Machine-learning estimates, not calculations

{"compound": "hexagonal technetium(10-11)/bct indium(101)", "method": "surrogate r²SCAN+rVV10", "work of separation [J/m²]": 3.12}
{"compound": "tetragonal Ta2Ni(101)/hexagonal strontium(10-11)", "method": "surrogate r²SCAN+rVV10", "work of separation [J/m²]": 2.06}
{"compound": "cubic HfRu(110)/cubic barium magnesium tungstate (110)", "method": "surrogate r²SCAN+rVV10", "remark": "this method failed a lab check: work of separation", "work of separation [J/m²]": 2.01}
{"compound": "ζ-Fe2N-type ditungsten carbide (101)/rutile-type ruthenium dioxide (100)", "method": "surrogate r²SCAN+rVV10", "work of separation [J/m²]": 4.21}
{"compound": "orthorhombic palladium monosilicide (011)/monoclinic Cu6Sn5(001)", "method": "surrogate r²SCAN+rVV10", "work of separation [J/m²]": 2.07}
{"compound": "cubic calcium(111)/H-phase Ti2AlN(10-10)", "method": "surrogate r²SCAN+rVV10", "work of separation [J/m²]": 1.31}
{"compound": "rhombohedral RbDyO2(10-14)/tetragonal zinc cyanamide (110)", "method": "surrogate r²SCAN+rVV10", "work of separation [J/m²]": 0.79}
{"compound": "cubic scandium trialuminide (100)/rhombohedral PdCoO2(01-15)", "method": "surrogate r²SCAN+rVV10", "work of separation [J/m²]": 3.86}
{"compound": "face-centered cubic rhodium(111)/tetragonal chromium dioxide (110)", "method": "surrogate r²SCAN+rVV10", "work of separation [J/m²]": 1.96}
{"compound": "orthorhombic nickel germanide (001)/face-centered cubic palladium(110)", "method": "surrogate r²SCAN+rVV10", "work of separation [J/m²]": 4.01}
{"compound": "tetragonal Cu2ZnSiTe4(001)/cubic germanium telluride (100)", "method": "surrogate r²SCAN+rVV10", "work of separation [J/m²]": 0.59}
{"compound": "Pbcn W2C(010) on P-3m1 Ta2C(0001)", "method": "surrogate r²SCAN+rVV10", "work of separation [J/m²]": 5.68}
{"compound": "cubic aluminum antimonide (100)/hexagonal gadolinium indate (10-10)", "method": "surrogate r²SCAN+rVV10", "work of separation [J/m²]": 1.95}
{"compound": "Al3Sc(111)–Si-ended ruthenium monosilicide (111) (caesium chloride structure) interface", "method": "surrogate r²SCAN+rVV10", "remark": "this method has passed no lab check, and failed one on pairs that react", "work of separation [J/m²]": 2.57}
{"compound": "face-centered cubic nickel(111)/titanium dioxide (101) [I41/amd]", "method": "surrogate r²SCAN+rVV10", "remark": "this method failed a lab check: work of separation", "work of separation [J/m²]": 1.22}
{"compound": "orthorhombic thorium disulfide (100)/cubic SnF3(100)", "method": "surrogate r²SCAN+rVV10", "work of separation [J/m²]": 0.84}
{"compound": "orthorhombic dimolybdenum carbide (101)/hexagonal yttrium fluorosulfide (0001)", "method": "surrogate r²SCAN+rVV10", "remark": "this method failed a lab check: work of separation", "work of separation [J/m²]": 1.26}
{"compound": "triclinic Te3SeO8(001)/tetragonal SrAu2O4(110)", "method": "surrogate r²SCAN+rVV10", "work of separation [J/m²]": 0.79}
{"compound": "P63/mmc Hf2S(0001) on R-3m NaYS2(10-14)", "method": "surrogate r²SCAN+rVV10", "remark": "this method failed a lab check: work of separation", "work of separation [J/m²]": 1.28}
{"compound": "face-centered cubic rhodium(111)/monoclinic yttrium oxyorthogermanate (110)", "method": "surrogate r²SCAN+rVV10", "remark": "this method failed a lab check: work of separation", "work of separation [J/m²]": 1.7}
{"compound": "orthorhombic dicalcium stannide (100)/hexagonal zinc oxide (10-10)", "method": "surrogate r²SCAN+rVV10", "work of separation [J/m²]": 1.71}
{"compound": "t-HfO2(001)/orthorhombic K2PtS2(011)", "method": "surrogate r²SCAN+rVV10", "work of separation [J/m²]": 0.49}
{"compound": "Ce(001) on LaGaO3(100) (orthorhombic perovskite structure)", "method": "surrogate r²SCAN+rVV10", "remark": "this method failed a lab check: a work of adhesion's change between two substrates", "work of separation [J/m²]": 2.65}
{"compound": "monoclinic tantalum diantimonide (20-1)/orthorhombic silver metasilicate (011)", "method": "surrogate r²SCAN+rVV10", "remark": "this method failed a lab check: work of separation", "work of separation [J/m²]": 1.29}
{"compound": "nickel monoaluminide (110)–Al-ended titanium aluminum carbide 312 (0001) (312 MAX structure) interface", "method": "surrogate r²SCAN+rVV10", "remark": "this method has passed no lab check, and failed one on pairs that react", "work of separation [J/m²]": 2.85}
{"compound": "Be(0001) on V2C(110) (ζ-Fe2N structure)", "method": "surrogate r²SCAN+rVV10", "remark": "this method has passed no lab check, and failed one on pairs that react", "work of separation [J/m²]": 3.69}
{"compound": "hexagonal niobium disilicide (0001)/trigonal CaZn2P2(0001)", "method": "surrogate r²SCAN+rVV10", "remark": "this method failed a lab check: work of separation", "work of separation [J/m²]": 1.68}
{"compound": "orthorhombic platinum monogermanide (101)/rhombohedral Sb2TeSe2(0001)", "method": "surrogate r²SCAN+rVV10", "remark": "this method failed a lab check: work of separation", "work of separation [J/m²]": 0.7}
{"compound": "Pm-3m SrTl(111) on P-3m1 BaMg2Bi2(0001)", "method": "surrogate r²SCAN+rVV10", "remark": "this method failed a lab check: work of separation", "work of separation [J/m²]": 0.96}
{"compound": "Im-3m K(110) on Fm-3m BaF2(111)", "method": "surrogate r²SCAN+rVV10", "remark": "this method failed a lab check: work of separation", "work of separation [J/m²]": 0.25}
{"compound": "Fm-3m Ir(100) on Pnnm CuSe2(010)", "method": "surrogate r²SCAN+rVV10", "work of separation [J/m²]": 2.76}
{"compound": "cubic lanthanum monosulfide (100)/NaCl-type gadolinium antimonide (100)", "method": "surrogate r²SCAN+rVV10", "work of separation [J/m²]": 1.28}